Machine-learning estimates, not calculations

| Crystal | Symmetry | System | Theory | Result |
|---|---|---|---|---|
| 4H-silicon carbide | - | Te_C-Sb_Si complex | estimated HSE06 | association energy (isolated defects minus complex) for n-type limit, EF = Ec 0.11 eV |
| wurtzite AlN | P63mc | Mg on Al's site next to interstitial Mn | surrogate HSE06 | association energy (isolated defects minus complex) for (Mg_Al–Mn_i) (q = 0) formed from Mg_Al (q = -1) + Mn_i (q = +1) 0.93 eV |
| β-silicon nitride | P63/m | V_Si-P_N complex | ML-predicted HSE06 | association energy (isolated defects minus complex) for p-type limit, EF = Ev 8.77 eV |
| baddeleyite-type hafnium dioxide | - | Ti_Hf-As_Hf complex | ML-predicted HSE06 | association energy (isolated defects minus complex) for (As_Hf–Ti_Hf) (q = -4) formed from As_Hf (q = -3) + Ti_Hf (q = -1) -0.29 eV |
| zinc-blende gallium(III) phosphide | - | Y_Ga-Mo_Ga complex | estimated HSE06 | association energy (isolated defects minus complex) for (Mo_Ga–Y_Ga) (q = 0) formed from Mo_Ga (q = 0) + Y_Ga (q = 0) 0.13 eV |
| 2H-molybdenum(IV) sulfide | - | Ga_Mo-As_Mo complex | ML-estimated HSE06 | association energy (isolated defects minus complex) for (As_Mo–Ga_Mo) (q = -2) formed from As_Mo (q = -1) + Ga_Mo (q = -1) 0.19 eV |
| cubic gallium(III) arsenide | - | K_i-P_Ga complex | surrogate HSE06 | association energy (isolated defects minus complex) for (P_Ga–K_i) (q = +3) formed from P_Ga (q = +2) + K_i (q = +1) -0.63 eV |
| baddeleyite (zirconium oxide) | - | Ba_Zr-As_O complex | ML-predicted HSE06 | association energy (isolated defects minus complex) for (As_O–Ba_Zr) (q = -3) formed from As_O (q = -1) + Ba_Zr (q = -2) -0.13 eV |
| β-gallia | - | Sc_Ga-Li_Ga complex | ML-estimated HSE06 | association energy (isolated defects minus complex) for (Li_Ga–Sc_Ga) (q = -1) formed from Li_Ga (q = -1) + Sc_Ga (q = 0) 0.14 eV |
| HfSiO4 | I41/amd | B on Hf's site next to interstitial C | surrogate HSE06 | association energy (isolated defects minus complex) for (B_Hf–C_i) (q = -3) formed from B_Hf (q = -1) + C_i (q = -2) 1.19 eV |
| C | Fd-3m | Cl on C's site next to interstitial C | estimated HSE06 | association energy (isolated defects minus complex) for neutral defects 6.18 eV |
| theta-aluminium oxide | C2/m | F_i-Ni_Al complex | ML-estimated HSE06 | association energy (isolated defects minus complex) for EF = Ev + Eg/2 -0.24 eV |